Surrogate-model predictions

SiC, N_Si–V_Si complex in the 0 charge state, 3C by ML-estimated HSE06 -> long-range migration barrier 6.42 eV